Estimates from a network trained on simulations for materials that may not exist (not calculations):

ML-r²SCAN+rVV10 with HSE06 band edges predicts that substitutional Tm on the K site in KGe3H4 (P1) (remark: further charges may be stable; 4f levels left out) has a (+/0) defect level above the top of the valence band of 1.4 eV. ML-HSE06 predicts that Ga on Mg's site in MgGa4As4Se (R3m) (remark: further charges may be stable) has a (+/0) defect level above the top of the valence band of 1.4 eV. ML-HSE06 gives La on Ba's site in Ba2Mg3O5 (Cmc21) (remark: further charges may be stable) a (+/0) defect level above the top of the valence band of 4.4 eV. ML-r²SCAN with HSE06 band edges predicts that Ge on Ga's site in MgGa2GeN4 (I-42m) (remark: further charges may be stable) has a (+/0) defect level above the top of the valence band of 3.5 eV.